Formula, Functional, Remark, Density [g/cm³]
a-Ta0.56Si0.3Zr0.14Ox, ML-r²SCAN+rVV10, a learned potential made the glass, 5.7
a-Ti0.49Ta0.26Zn0.25Ox, ML-r²SCAN+rVV10, a learned potential made the glass, 5.6
a-Ga0.56Nb0.23Sn0.21Ox, ML-r²SCAN+rVV10, a learned potential made the glass, 5.4
amorphous silicon zirconium oxynitride (Si0.88Zr0.12O0.918N0.721), ML-r²SCAN+rVV10, a learned potential made the glass, 3.0
amorphous Al56Y32Si12 oxynitride with 29% N, ML-r²SCAN+rVV10, a learned potential made the glass, 3.8
amorphous silicon aluminum oxynitride (Si0.82Al0.18O1.296N0.409), ML-r²SCAN+rVV10, a learned potential made the glass, 2.6
amorphous Ta37Hf29La25Sr9 oxide, ML-r²SCAN+rVV10, a learned potential made the glass, 7.6
amorphous Sn61Zn28Al11 oxide, ML-r²SCAN+rVV10, a learned potential made the glass, 6.1
a-Ca0.54Ta0.46Ox, ML-r²SCAN+rVV10, a learned potential made the glass, 5.8
a-Ge0.5Se0.45Te0.05, ML-r²SCAN+rVV10, a learned potential made the glass, 4.8
a-Hf0.52Ga0.48Ox, ML-r²SCAN+rVV10, a learned potential made the glass, 7.6
amorphous Si82Ni18 oxynitride with 59% N, ML-r²SCAN+rVV10, a learned potential made the glass, 3.1
Co0.69Ga0.19Nb0.07Ta0.05 metallic glass, ML-DFT-r2SCAN, a learned potential made the glass, 9.4
a-Si0.46Hf0.36Ta0.18Ox, ML-r²SCAN+rVV10, a learned potential made the glass, 5.5
Zr0.76Al0.2La0.04 metallic glass, ML-DFT-r2SCAN, a learned potential made the glass, 6.0
a-Bi0.66Te0.24In0.1, ML-r²SCAN+rVV10, a learned potential made the glass, 7.3
a-Bi0.92Ta0.08Ox, ML-r²SCAN+rVV10, a learned potential made the glass, 8.4
amorphous Bi25Sb19S40Te16, ML-r²SCAN+rVV10, a learned potential made the glass, 5.4
a-Se0.89Ge0.08P0.03, ML-r²SCAN+rVV10, a learned potential made the glass, 4.1
Zr0.84Y0.12Mo0.04 metallic glass, ML-DFT-r2SCAN, a learned potential made the glass, 6.3
a-Ta0.66Sr0.34Ox, ML-r²SCAN+rVV10, a learned potential made the glass, 6.8
amorphous Si78Al22 oxynitride with 40% N, ML-r²SCAN+rVV10, a learned potential made the glass, 2.8
amorphous Hf48Ta29Si23 oxide, ML-r²SCAN+rVV10, a learned potential made the glass, 7.1
a-Te0.59Al0.29Se0.12, ML-r²SCAN+rVV10, a learned potential made the glass, 4.8
amorphous Hf49Si47Zr4 oxide, ML-r²SCAN+rVV10, a learned potential made the glass, 5.7
a-As0.53Ge0.42Te0.05, ML-r²SCAN+rVV10, a learned potential made the glass, 5.1
amorphous Ge5Si2Se47Te46, ML-r²SCAN+rVV10, a learned potential made the glass, 5.0
amorphous boron indium silicon oxynitride (B0.48In0.29Si0.23O0.725N0.593), ML-r²SCAN+rVV10, a learned potential made the glass, 3.8
a-La0.57Nb0.33Ba0.1Ox, ML-r²SCAN+rVV10, a learned potential made the glass, 5.7
amorphous aluminum hafnium silicon oxynitride (Al0.71Hf0.2Si0.09O0.946N0.466), ML-r²SCAN+rVV10, a learned potential made the glass, 4.8
a-P0.43Fe0.4Zr0.13B0.04, ML-DFT-r2SCAN, a learned potential made the glass, 5.8
Zn0.67Au0.15Co0.15B0.03 metallic glass, ML-DFT-r2SCAN, a learned potential made the glass, 9.6